Properties predicted by machine learning for known or invented materials (not calculations).

Calculations on Ag6Al2Sn (Cm) with ML-DFT-r2SCAN yield an estimated VBM–CBM gap of 0.00 eV.

With ML-DFT-r2SCAN, we obtain for Ce3TiO7 (Cmcm) an estimated VBM–CBM gap of 0.00 eV.

With ML-DFT-r2SCAN, we obtain for TiRu5Ga4 (P4/mmm) an estimated VBM–CBM gap of 0.00 eV.

With ML-DFT-r2SCAN, we obtain for LaNi2GeGa (I4mm) an estimated VBM–CBM gap of 0.00 eV.

Calculations on double perovskite BiLaSr2O6 with ML-DFT-r2SCAN yield an estimated VBM–CBM gap of 2.63 eV.

With ML-DFT-r2SCAN, we obtain for ZnCu2Sc3 (P-3m1) an estimated VBM–CBM gap of 0.00 eV.

Calculations on Ga4ZnBe3P4Te4 (P1) with ML-DFT-r2SCAN yield an estimated VBM–CBM gap of 1.76 eV.

With ML-r²SCAN+U, we obtain for Fe7CoTe4O16 (Pc) an estimated VBM–CBM gap of 1.65 eV.